At the ML-DFT-HSE06 level, KAgNpBr6 [P-31c] shows a predicted band gap of 2.61 eV.

According to ML-DFT-HSE06, triclinic C22H28N6O2Ni2 [P-1] has a predicted band gap of 3.53 eV.

At the ML-DFT-HSE06 level, triclinic Tl3H9C4S2O2 [P1] shows a predicted band gap of 2.97 eV.

According to ML-GW (G₀W₀@HSE06), trigonal Cs2Na12S7 [P-3] has a predicted band gap of 4.47 eV.

At the ML-DFT-HSE06 level, Mn4SeF6 [P-421m] shows a predicted band gap of 3.43 eV.

According to ML-DFT-HSE06, rhombohedral As2TeS2 [R-3] has a predicted band gap of 1.65 eV.

At the ML-DFT-HSE06 level, tetragonal K2BaSnS4 [I-42m] shows a predicted band gap of 3.70 eV.

At the ML-DFT-HSE06 level, trigonal RbMgLaBr6 [P-31c] shows a predicted band gap of 5.57 eV.

According to ML-DFT-HSE06, cubic SrBe12C5N2 [Im-3m] has a predicted band gap of 1.76 eV.

According to ML-DFT-HSE06, tetragonal barium metatantalate [P4/m] has a predicted band gap of 4.16 eV.

At the ML-DFT-HSE06 level, orthorhombic Na20Nb3P2I3O33 [Imma] shows a predicted band gap of 3.46 eV.

At the ML-DFT-HSE06 level, monoclinic B4MoWO12 [C2] shows a predicted band gap of 4.13 eV.

At the ML-DFT-HSE06 level, rhombohedral KVN2 [R32] shows a predicted band gap of 1.69 eV.

At the ML-DFT-HSE06 level, tarapacaite (potassium chromate) shows a predicted band gap of 4.55 eV.

At the ML-DFT-HSE06 level, monoclinic NaAlC9N3F5 [P2_1/c] shows a predicted band gap of 3.26 eV.

At the ML-DFT-HSE06 level, monoclinic Mo3Al4B2 [C2] shows a predicted band gap of 0.00 eV.